A fitted model's guesses for possibly hypothetical materials (not first-principles results)

- CoCuAu6 [I4/mmm]: ML-r2SCAN meta-GGA bulk modulus 155 GPa